{"formula": "VO(PO4)", "sg": "C2", "case": "temperature: 300", "xc": "ML-r2SCAN meta-GGA", "average LTC at 300 K excluding isotope scattering, from r2SCAN Boltzmann transport calculations [W m⁻¹ K⁻¹]": 6}
{"formula": "MgCd₄S₅", "sg": "R3m", "case": "point defect Cd_S", "xc": "ML-DD-RSH-CAM", "remark": "further charges may be stable", "ε(0/−1) − E_v [eV]": 3.2}
{"formula": "single-layer SnS₂ on a Ti(0001) electrode", "xc": "ML-r²SCAN+rVV10", "unrelaxed work of separation W_sep [J/m^2]": 8.7}
{"formula": "C₁₉H₁₁N₃", "sg": "P-1", "case": "(201) facet, from the bulk band edges", "xc": "ML-HSE06 hybrid DFT", "ionisation energy [eV]": 5.7}
{"formula": "C₁₄H₈N₂O₆Gd", "sg": "P-1", "xc": "ML-r²SCAN+rVV10", "estimated band gap [eV]": 2.9}
{"formula": "Be impurity in Ir at T = 400 K", "xc": "ML-r2SCAN meta-GGA", "Gibbs free energy of grain boundary segregation [eV]": -0.7}
{"formula": "amorphous Y39Al31Si30 oxynitride with 16% N", "xc": "ML-r²SCAN+rVV10", "remark": "a learned potential made the glass", "mass density (ρ) [g/cc]": 3.9}
{"formula": "Zn₄CN₄", "sg": "I4/m", "case": "point defect V_N⁰, N-rich", "xc": "ML-r2SCAN meta-GGA", "formation enthalpy [eV]": 1.6}
{"formula": "amorphous B₂O₃–SiO₂–Al₂O₃ (71.2 mol% B₂O₃, 19.8 mol% SiO₂, 9 mol% Al₂O₃)", "xc": "ML-r²SCAN+rVV10", "remark": "a learned potential made the glass", "modulus of elasticity in tension [GPa]": 35}
{"formula": "PdSe₈Cl₂", "sg": "Pbca", "xc": "ML-r²SCAN+rVV10", "CBM effective mass [m₀]": 1.4}
{"formula": "amorphous Zn52Ti28Ag20 oxide", "xc": "ML-r²SCAN+rVV10", "remark": "a learned potential made the glass", "E_form [eV atom⁻¹]": -2.1}
{"formula": "NiRhP", "sg": "Fd-3m", "xc": "ML-r2SCAN meta-GGA", "average linear thermal expansion coefficient at 300 K [ppm/°C]": 10}
{"formula": "Sr₃As₄", "sg": "Fdd2", "case": "point defect Ag_As", "xc": "ML-r²SCAN+rVV10 with HSE06 band edges", "remark": "further charges may be stable", "ε(0/−1) − E_v [eV]": 0.8}
{"formula": "Ba3AuAl3", "sg": "C2/m", "xc": "ML-r2SCAN meta-GGA", "plasma frequency [eV]": 2.3}
{"formula": "Mo₂F", "sg": "R-3m", "xc": "ML-r2SCAN meta-GGA", "E_f [eV atom⁻¹]": -0.7}
{"formula": "BiAu₈N₄(AsN₄)₇", "sg": "C2", "xc": "ML-HSE06 hybrid DFT", "estimated band gap [eV]": 1.5}